Neural-network predictions for real and hypothetical materials.

Compound; Symmetry; Theory; Result
SrAs₂O₆; P3̄1m; ML-r²SCAN, quasi-harmonic to first order; r²SCAN orientation-averaged coefficient of linear thermal expansion at room temperature 5.8 ppm/°C
La3TaO7; R3; ML-DFT (r2SCAN); average linear thermal expansivity at room temperature 6.8 ppm/°C
Ni₂₀Zr₆Si₁₃; P6̄; ML-r²SCAN, quasi-harmonic to first order; r²SCAN orientation-averaged coefficient of linear thermal expansion at room temperature 9.4 ppm/°C
BaRuSi; Cmcm; ML-r²SCAN+rVV10, quasi-harmonic to first order; r²SCAN orientation-averaged coefficient of linear thermal expansion at room temperature 12.2 ppm/°C
Al₇Sc₁₀Mg₃B₂₈; P4/mmm; ML-r²SCAN, quasi-harmonic to first order; r²SCAN orientation-averaged coefficient of linear thermal expansion at room temperature 7.9 ppm/°C
K₄NiN₄; I4/mmm; ML-r²SCAN, quasi-harmonic to first order; r²SCAN orientation-averaged coefficient of linear thermal expansion at room temperature 25.9 ppm/°C
Sb₄ZnGa₂; R3m; ML-r²SCAN, quasi-harmonic to first order; r²SCAN orientation-averaged coefficient of linear thermal expansion at room temperature 8.8 ppm/°C
Mn7Al2; P-31m; ML-r²SCAN, quasi-harmonic to first order; r²SCAN orientation-averaged coefficient of linear thermal expansion at room temperature 15.7 ppm/°C
Pt₂Ni₅Cu₇Al₁₄; Immm; ML-r²SCAN, quasi-harmonic to first order; r²SCAN orientation-averaged coefficient of linear thermal expansion at room temperature 12.6 ppm/°C
Li3Sc2Mg4; P63/mmc; ML-r²SCAN, quasi-harmonic to first order; r²SCAN orientation-averaged coefficient of linear thermal expansion at room temperature 21.0 ppm/°C
Ni₇Zr₈As₇P₄; Pmm2; ML-r²SCAN, quasi-harmonic to first order; r²SCAN orientation-averaged coefficient of linear thermal expansion at room temperature 10.0 ppm/°C
MgTc2O8; P-3m1; ML-r²SCAN+rVV10, quasi-harmonic to first order; r²SCAN orientation-averaged coefficient of linear thermal expansion at room temperature 18.4 ppm/°C
Al₆GaTi₂; C2/m; ML-r²SCAN, quasi-harmonic to first order; r²SCAN orientation-averaged coefficient of linear thermal expansion at room temperature 11.9 ppm/°C
Ga₄Rb₂O₇; P3̄1m; ML-r²SCAN, quasi-harmonic to first order; r²SCAN orientation-averaged coefficient of linear thermal expansion at room temperature 9.3 ppm/°C
NbAlCa₂O₆; Fm3̄m; ML-DFT (r2SCAN); average linear thermal expansivity at room temperature 8.9 ppm/°C
SiTe₃; P2₁/c; ML-r²SCAN+rVV10; average linear thermal expansivity at room temperature 16.8 ppm/°C